Machine-learning estimates for possibly hypothetical materials:

ML-r2SCAN+rVV10 run on C13H14AgClN2O4S2 (P-1, #2) finished: hole mass = 8.5 m_e
ML-r2SCAN+rVV10 run on bilayer Nb2CSe2 (remark: this method failed a lab check) finished: work of separation = 0.386 J/m²
ML-r2SCAN with hybrid band edges run on amorphous Be2La2O5 on monolayer MoS2 (remark: a learned potential made the glass; this method failed a lab check) finished: electron barrier = 3.78 eV
ML-HSE06 run on SrCuP (strontium copper phosphide) (P63/mmc, #194), (10-12) slab, from the bulk band edges finished: ionization potential = 2.98 eV